ML-r2SCAN meta-GGA predicts that amorphous MgO-doped SiO2 (19 mol% MgO) (remark: a learned potential made the glass) has an estimated band gap including tail states of 4.57 eV.
ML-r2SCAN meta-GGA gives the (011) facet of La2Th6Cd27 [No. 71] an E_vac − EF of 3.78 eV.
ML-r2SCAN meta-GGA predicts that GdMn12 [No. 139] has a formation energy of -0.01 eV/atom.
ML-DD-RSH-CAM gives As vacancy in MgAl4As4Se [R3m] (remark: further charges may be stable) a (0/1−) charge transition level above the VBM of 1.94 eV.
ML-r2SCAN+rVV10 with HSE06 band edges predicts that AgCu2AsS4(010) [Pmn21] covered by cubic Rh(110) (remark: this method failed a lab check) has a φBn of 0.80 eV.
ML-r2SCAN+rVV10 predicts that LuPdBi [No. 216] has a bare plasma frequency ωpl of 0.88 eV.
ML-r2SCAN+rVV10 predicts that monoclinic BiVO4(010) deposited on trigonal SiO2(01-11) (remark: this method failed a lab check) has an ideal work of separation of 1.93 J/m².
ML-r2SCAN meta-GGA predicts that Y3Ir5B2 [No. 127] has a B0 of 199 GPa.
ML-r2SCAN meta-GGA gives amorphous Ca78Al22 oxide (remark: a learned potential made the glass) an ε(0) of 12.5.
ML-r2SCAN and r2SCAN+rVV10 predicts that FrTlCl2 [No. 166] has a static dielectric constant ε0 of 9.8.
ML-r2SCANh gives B4Mo3WSe12 [P-1] an ε∞ of 9.6.
ML-r2SCAN with hybrid band edges predicts that WSe2 monolayer with an amorphous Al0.9Nb0.1O1.6 overlayer (remark: a learned potential made the glass; this method failed a lab check) has an electron injection barrier of 1.01 eV.
ML-r2SCAN with HSE06 band edges predicts that an oxygen monovacancy (VO) in C11H12Cl3NO3 [No. 2] (in the growth limit that most favours this defect) (remark: further charges may be stable) has a midgap formation energy of 0.50 eV.
ML-r2SCAN+rVV10 predicts that a neutral tellurium monovacancy (VTe) in NaIn2Al2As3Te2 [No. 119] (tellurium chemical potential at its upper limit) has an energy of formation of 2.39 eV.
ML-r2SCAN+U predicts that a neutral oxygen monovacancy (VO) in Zn2MnO3 [No. 9] (oxygen chemical potential at its upper limit) has an energy of formation of 4.31 eV.
ML-r2SCAN+rVV10 with HSE06 band edges predicts that P63/m Ti3Se4(10-10) on Fm-3m SnF3(111) (remark: this method failed a lab check) has a φBn of 0.80 eV.